Estimated by a model fitted to DFT

crystal & system & functional & remark & depth of the +2/+1 level below the CBM [eV] \\
\hline
m-HfO2 & Ca replacing a Hf atom paired with interstitial Cr & ML-estimated HSE06 & shallow levels aren't counted & 4.06 \\